## TaB2(10-12) [P6/mmm] on top of RbF(100) [Fm-3m]
ML-r2SCAN+rVV10 with HSE06 band edges results
remark: this method failed a lab check
electron barrier: 0.91 eV

## (0 0 1)-oriented magnesium indium oxide surface (P4_122)
an ML model of the study of adsorption in HSE06 (starting from r2SCAN's structures) results
adsorption energy of F by HSE06: 1.09 eV

## ZnxCd1−xSe (x = 0.1875)/Si1−xGex (x = 0.625) interface, strained to In0.3125Al0.6875As (001)
ML-HSE06+SOC results
remark: this method failed a lab check
hole barrier from the first layer into the second: -1.10 eV

## NaZnVO4 (I-4)
ML-r2SCAN0 results
remark: without LO-TO splitting
top optical phonon: 929 cm⁻¹